At the ML-HSE06 level, orthorhombic Li3TlO2 in Pnma, No. 62 shows a predicted band gap with spin-orbit coupling of 2.89 eV.
At the ML-r2SCAN level, triclinic WCu15Ge16Si31As in P1, No. 1 shows a magnetisation of 0.008 T.